Approximate values: calculated results with some random noise added.

We report the approximate r2SCAN E<sub>rel</sub> (lowest found at r = 4.7 Å, q = +2, zero at the nearest pair) for Al on Mg's site next to F on O's site in MgO (Fm-3m) as about -0.1 eV.
Question: For arsenic replacing silicon at site 2 (surrounded by 1 Ge and 3 Si) in atomic layer 4 of sample 9 of an amorphous Ti<sub>0.50</sub>(Si,Ge)0.50 contact on Si<sub>0.5</sub>Ge<sub>0.5</sub>, what is the change in electron barrier height (ΔΦ<sub>B</sub>,n) in approximate r2SCAN (VASP, relaxed, k points: 4)? Answer: about -0.5 eV.
At the approximate r2SCAN level, the upper bound for the barrier height of long-range 3-D migration for interstitial Zn (Zn<sub>i</sub>) diffusion in HfZrO<sub>4</sub> (Pc, monoclinic, ordered ferroelectric, q=0) is about 2.1 eV.
For the Tc impurity in Ti at T = 850 K, we find the approximate r2SCAN free energy change per solute atom on segregation from the bulk to grain boundaries to be about -0.93 eV.
The approximate HSE06 (-/0) defect level above the top of the valence band for La on Hf's site next to Si on Hf's site in HfZrO4 (Pc, an ordered alloy) (remark: La_Hf–Si_Hf(-1) can rearrange into a lower defect) is 0.92 eV.
Applied to the N-Si pair (N<sub>Ge</sub>–Si<sub>Ge</sub>) in diamond-cubic Ge, approximate HSE06 gives the binding energy of the complex (neutral pair from neutral constituents, > 0 is attractive) as about 0.1 eV.
The approximate HSE06 result for the migration energy (E<sub>m</sub>) for three-dimensional transport of Cl migration by the vacancy mechanism in ZnSe (F-43m, zinc-blende, on Se's site, paired with a vacancy of Se, charge +3) (remark: The guest and the vacancy have formal charges of one sign, so they may repel, and be kept together only by the definition) is 1.68 eV.
In approximate HSE06, the binding energy of the complex (neutral pair from neutral constituents, > 0 is attractive) associated with the Al-N pair (Al<sub>Zn</sub>–N<sub>O</sub>) in InGaZnO<sub>4</sub> (P2/m, monoclinic, long-range-ordered alloy) is 1.9 eV.
According to approximate r2SCAN+rVV10, the ideal work of separation for Y<sub>2</sub>C(0001) on top of Bi<sub>2</sub>Ir<sub>2</sub>O<sub>7</sub>(111) equals about 5.18 J/m^2.
This section concerns interstitial Mg (Mg<sub>i</sub>) diffusion in ZrSiO<sub>4</sub> (I4<sub>1</sub>/amd, tetragonal, zircon-type, q=+2), whose upper bound for the barrier height of long-range 3-D migration in approximate r2SCAN is about 2.28 eV.
System: P_Si at the a-Ti<sub>0.33</sub>Si<sub>0.67</sub>/Si contact (plane 1, site 1, 4 Si neighbours, sample 3); functional: approximate HSE06 (VASP, unrelaxed); change in electron barrier height (ΔΦ<sub>B</sub>,n): -0.5 eV.
The entry for a substitutional boron impurity at the amorphous-Ti<sub>0.50</sub>Si<sub>0.50</sub>-on-Si contact (sample 14, atomic plane 1, Si site 3, first shell of 4 Ti and 2 Si) records the approximate r2SCAN (Ansatz, unrelaxed, k points: 2) change in electron barrier height (ΔΦ<sub>B</sub>,n) as 0.03 eV.
Result for the Mg<sub>0.6875</sub>Zn<sub>0.3125</sub>Te–Hg<sub>0.1875</sub>Mg<sub>0.8125</sub>Se<sub>0.6875</sub>Te<sub>0.3125</sub> heterointerface on GaSb(001), approximate HSE06 + SOC level, valence band offset E<sub>v</sub>(Zn<sub>0.3125</sub>Mg<sub>0.6875</sub>Te) − E<sub>v</sub>(Hg<sub>0.1875</sub>Mg<sub>0.8125</sub>Se<sub>0.6875</sub>Te<sub>0.3125</sub>): about 0.5 eV.
Approximate r2SCAN+rVV10 puts the work per unit area to rigidly separate the interface for monolayer ZrS2 on Nb(100) (remark: the sheet didn't stay whole) at 2.76 J/m^2.
The approximate r2SCAN upper bound for the barrier height of long-range 3-D migration for interstitial B (B<sub>i</sub>) diffusion in Si<sub>3</sub>N<sub>4</sub> (P6<sub>3</sub>/m, hexagonal, β-phase, q=-1) is 1.6 eV.
The predicted p-type SBH for the ZrNi/Ge(001) interface (remark: this method failed its lab check), using approximate r2SCAN with HSE06 band edges, is about 0.33 eV.
